According to ML-r2SCAN meta-GGA, tetragonal MnAu₅Zn₄ [P4/mmm, no. 123] has a logarithmic volume derivative of the magnetic moment of 0.28.
According to ML-r2SCAN meta-GGA, orthorhombic Ni₆AgIn₅ [Cmmm, no. 65] has a logarithmic volume derivative of the magnetic moment of 4.91.